README: all listed values are machine-learned estimates of what the stated method would give and should not be cited as calculations or measurements. Some random noise has been added.

For a Br atom occupying a N lattice site neighboring a Sc atom occupying an Al lattice site in aluminium nitride, ML-estimated HSE06 gives the binding energy (positive if they attract) (between neutral defects) as about 0.80 eV.
ML-estimated HSE06 binding energy (positive if they attract) (between neutral defects) for Ge on Sn's site next to interstitial Al in rutile SnO2 (P42/mnm): 1.01 eV.
For Li on Si's site next to P on N's site in beta-Si3N4 (P63/m), the ML-estimated HSE06 binding energy (positive if they attract) (between neutral defects) is 4.2 eV.
At the ML-estimated HSE06 level, the E_bind (neutral pair from neutral constituents, positive means attraction) for a vacancy of O next to Cl on O's site in rutile SnO2 (P42/mnm) is -0.1 eV.
At the ML-estimated HSE06 level, the E$_{b}$ for neutral defects (energy cost of separating the pair) for Zr on the Ga site next to F on the P site in gallium phosphide is 1.5 eV.
With exchange and correlation described by ML-estimated HSE06, the E_bind (neutral defects, energy cost of separating the pair) for N on O's site next to interstitial Au in monoclinic ZrO2 (P21/c) is 1.46 eV.
For the binding energy Eb for neutral defects (positive = bound) for the Cl_C–Ni_C complex in C (#227), the ML-estimated HSE06 value is 5.82 eV.
For the nearest-neighbour configuration of the Al_W substitutional defect and a vacancy on the W sublattice in monolayer WS2 (remark: all defects neutral), ML-estimated HSE06 gives the pairwise binding energy as 0.19 eV.
In this work, the Eb (neutral defects, positive = bound) for interstitial Ni next to interstitial Ru in CaF2 (Fm-3m) at the ML-estimated HSE06 level is 0.7 eV.
[ML-estimated HSE06] The binding energy E_b (positive means attraction) for neutral pair from neutral constituents for Na_N–Se_O in sinoite (Si2N2O) is about 0.6 eV.
Going by ML-estimated HSE06, the binding energy (positive if they attract) (between neutral defects) for the Ruᵢ–Mo_Cd complex in zinc-blende CdTe (F4̄3m) should be 2.4 eV.
